Task: estimate the ML-r2SCAN+rVV10 result for the (0001) surface of Pt2In3 (P-3m1).
Answer: surface energy 1.1 J/m²